| Formula | Symmetry | Method | Density [g/cm³] |
|---|---|---|---|
| Sr3Y4O | P21/c, #14 | ML-r²SCAN+rVV10 | 3.73 |
| Mn3Zn2Ag3Sb3O17 | Cmm2, #35 | ML-DFT-r2SCAN | 6.45 |
| Ti12NiSn3 | Pmmm, #47 | ML-DFT-r2SCAN | 5.93 |
| Co6PdSi | P4/mmm, #123 | ML-DFT-r2SCAN | 8.92 |